TaMn3Pd12 [P4/mmm] was studied in ML-r²SCAN, where its resistivity times mean free path along best axis equals 13.6 ×10⁻¹⁶ Ω m².
Hf₃ZnIn₂ [R3̄] was studied in ML-r²SCAN, where its resistivity times mean free path along best axis equals 13.5 ×10⁻¹⁶ Ω m².
SrPd₃In [Imma] was studied in ML-r²SCAN, where its resistivity times mean free path along best axis equals 17.5 ×10⁻¹⁶ Ω m².
Ta2ZnNi2Ir2 [C2/m] was studied in ML-r²SCAN, where its resistivity times mean free path along best axis equals 12.8 ×10⁻¹⁶ Ω m².
CaMg3Zn4 [P4/mmm] was studied in ML-r²SCAN, where its resistivity times mean free path along best axis equals 10.3 ×10⁻¹⁶ Ω m².
Within ML-r²SCAN, ZnSr₅Ag₆ [Cmmm] is found to have a resistivity times mean free path along best axis of 13.9 ×10⁻¹⁶ Ω m².
Within ML-r²SCAN, TiMo₂Ge₆ [C222] is found to have a resistivity times mean free path along best axis of 30.4 ×10⁻¹⁶ Ω m².
Within ML-r²SCAN, Zr₆IrCu₅ [Cmmm] is found to have a resistivity times mean free path along best axis of 13.7 ×10⁻¹⁶ Ω m².
CaTiRh2Ta [I-4m2] was studied in ML-r²SCAN, where its resistivity times mean free path along best axis equals 15.2 ×10⁻¹⁶ Ω m².
Within ML-r²SCAN, MgGe₃ [I4/mmm] is found to have a resistivity times mean free path along best axis of 7.8 ×10⁻¹⁶ Ω m².
Nb₉InFe₂₄W₂ [Imma] was studied in ML-r²SCAN, where its resistivity times mean free path along best axis equals 18.1 ×10⁻¹⁶ Ω m².
Within ML-r²SCAN, YLaMg4Pt2 [Amm2] is found to have a resistivity times mean free path along best axis of 14.0 ×10⁻¹⁶ Ω m².
Within ML-r²SCAN, Yb2Ni4Al3Sn [P-4m2] is found to have a resistivity times mean free path along best axis of 10.2 ×10⁻¹⁶ Ω m².
Within ML-r²SCAN, Zr₃Pt₂Rh₄ [C2/m] is found to have a resistivity times mean free path along best axis of 14.3 ×10⁻¹⁶ Ω m².
Within ML-r²SCAN, MgAu₄Al [C2/m] is found to have a resistivity times mean free path along best axis of 10.0 ×10⁻¹⁶ Ω m².
YCu₅Zn₇ [Imm2] was studied in ML-r²SCAN, where its resistivity times mean free path along best axis equals 11.7 ×10⁻¹⁶ Ω m².
Within ML-r²SCAN, Ta2C [Pbcn] is found to have a resistivity times mean free path along best axis of 21.4 ×10⁻¹⁶ Ω m².
Within ML-r²SCAN, Nb4V2Si5 [Ibam] is found to have a resistivity times mean free path along best axis of 16.6 ×10⁻¹⁶ Ω m².
Within ML-r²SCAN, Fe2CrNiCo2Al2 [P-4m2] is found to have a resistivity times mean free path along best axis of 19.2 ×10⁻¹⁶ Ω m².
NbVZn4Ga2 [P4/mmm] was studied in ML-r²SCAN, where its resistivity times mean free path along best axis equals 21.9 ×10⁻¹⁶ Ω m².
ScPt₂RuN [P4/mmm] was studied in ML-r²SCAN, where its resistivity times mean free path along best axis equals 10.5 ×10⁻¹⁶ Ω m².
LaHf₂Rh₂Ga₂ [R3̄m] was studied in ML-r²SCAN, where its resistivity times mean free path along best axis equals 16.0 ×10⁻¹⁶ Ω m².
Pr₇Co₆Zn₇ [P2₁/c] was studied in ML-r²SCAN, where its resistivity times mean free path along best axis equals 24.9 ×10⁻¹⁶ Ω m².
Nd₄Fe₃CuSn₄ [P1̄] was studied in ML-r²SCAN, where its resistivity times mean free path along best axis equals 36.2 ×10⁻¹⁶ Ω m².